| Crystal | Functional | Remark | Electron barrier [eV] |
|---|---|---|---|
| monolayer MoSSe (S side down) on ZrC(100) | ML-r²SCAN+rVV10 with HSE06 band edges | this method failed a lab check | 0.13 |
| IrTe₂/1L-α-In₂Se₃ (octahedral In down) contact | ML-r²SCAN+rVV10 with HSE06 band edges | this method failed a lab check | -0.16 |
| monolayer SnO on Au(110) | ML-r²SCAN+rVV10 with HSE06 band edges | this method failed a lab check | 1.60 |
| Fe (110)/1L-phosphorene contact | ML-r²SCAN+rVV10 with HSE06 band edges | this method failed a lab check | 0.60 |
| Cd (101̄0)/1L-ZrSe₂ contact | ML-r²SCAN+rVV10 with HSE06 band edges | this method failed a lab check | 0.23 |
| monolayer PdS2 on TiSe2 | ML-r²SCAN+rVV10 with HSE06 band edges | this method failed a lab check | 1.34 |
| Ti₂CCl₂/1L-GaTe contact | ML-r²SCAN+rVV10 with HSE06 band edges | this method failed a lab check | 1.13 |
| Pd (110)/1L-BiOCl contact | ML-r²SCAN+rVV10 with HSE06 band edges | this method failed a lab check | 0.01 |
| monolayer BiOBr on Ti2CCl2 | ML-r²SCAN+rVV10 with HSE06 band edges | this method failed a lab check | -0.09 |
| monolayer MoS2 on Mo(110) | ML-r²SCAN+rVV10 with HSE06 band edges | this method failed a lab check | 0.75 |
| Ag (111)/1L-arsenene contact | ML-r²SCAN+rVV10 with HSE06 band edges | this method failed a lab check | 0.52 |
| Rh (100)/1L-Sb₂Te₃ contact | ML-r²SCAN+rVV10 with HSE06 band edges | this method failed a lab check | -0.12 |
| IrTe₂/1L-MoTe₂ contact | ML-r²SCAN+rVV10 with HSE06 band edges | this method failed a lab check | 0.87 |
| Pb (110)/1L-MoSSe (S side down) contact | ML-r²SCAN+rVV10 with HSE06 band edges | this method failed a lab check | 0.22 |
| Cd (101̄0)/1L-PtS₂ contact | ML-r²SCAN+rVV10 with HSE06 band edges | this method failed a lab check | 0.72 |
| Cu₃Au (111)/1L-HfSe₂ contact | ML-r²SCAN+rVV10 with HSE06 band edges | this method failed a lab check | 0.19 |
| Cu (100)/1L-InSe contact | ML-r²SCAN+rVV10 with HSE06 band edges | this method failed a lab check | 0.23 |
| Td-MoTe₂/1L-WSi₂N₄ contact | ML-r²SCAN+rVV10 with HSE06 band edges | this method failed a lab check | 1.68 |
| As (0001)/1L-InSe contact | ML-r²SCAN+rVV10 with HSE06 band edges | this method failed a lab check | 0.51 |
| monolayer SnO on TaC(100) | ML-r²SCAN+rVV10 with HSE06 band edges | this method failed a lab check | 1.30 |
| ZrSiSe/1L-ZrNCl contact | ML-r²SCAN+rVV10 with HSE06 band edges | this method failed a lab check | 0.37 |
| Rh (110)/1L-TiS₃ contact | ML-r²SCAN+rVV10 with HSE06 band edges | this method failed a lab check | 0.24 |
| As (0001)/1L-MoSi₂N₄ contact | ML-r²SCAN+rVV10 with HSE06 band edges | this method failed a lab check | 0.87 |
| NbSe₂/1L-MoSi₂N₄ contact | ML-r²SCAN+rVV10 with HSE06 band edges | this method failed a lab check | 1.90 |
| monolayer antimonene on NbN(100) | ML-r²SCAN+rVV10 with HSE06 band edges | this method failed a lab check | 0.53 |
| Mo (111)/1L-GaS contact | ML-r²SCAN+rVV10 with HSE06 band edges | this method failed a lab check | 1.00 |
| monolayer α-In2Se3 (octahedral In down) on Cu(111) | ML-r²SCAN+rVV10 with HSE06 band edges | this method failed a lab check | -0.49 |
| CoSi₂ (110)/1L-MoSe₂ contact | ML-r²SCAN+rVV10 with HSE06 band edges | this method failed a lab check | 0.68 |
| monolayer GaTe on NbSe2 | ML-r²SCAN+rVV10 with HSE06 band edges | this method failed a lab check | 1.68 |
| Mg (0001)/1L-BiOCl contact | ML-r²SCAN+rVV10 with HSE06 band edges | this method failed a lab check | -0.46 |
| Td-MoTe₂/1L-GaTe contact | ML-r²SCAN+rVV10 with HSE06 band edges | this method failed a lab check | 1.21 |
| Rh (111)/1L-TiS₃ contact | ML-r²SCAN+rVV10 with HSE06 band edges | this method failed a lab check | 0.21 |